compound & symmetry & functional & predicted energy band gap [eV] \\
\hline
Rb2Ce2ScTe6 & P-42m & ML-DFT-HSE06 & 0.03 \\
Cd2GeBr6 & P-31m, No. 162 & ML-DFT-HSE06 & 3.28 \\
ZrRhAu & I4mm, No. 107 & ML-DFT-HSE06 & 0.00 \\
Ca3MnIr3O14 & Cm & ML-DFT-HSE06 & 0.61 \\
Ag3CrS4 & P-43m & ML-DFT-HSE06 & 0.00 \\
NaGaSe2 & I-4m2, No. 119 & ML-G0W0 with spin-orbit coupling & 2.10 \\
EuI2·6H2O & P321, No. 150 & ML-DFT-HSE06 & 2.33 \\
MgHgZn2Se4 & I-4, No. 82 & ML-DFT-HSE06 & 1.91 \\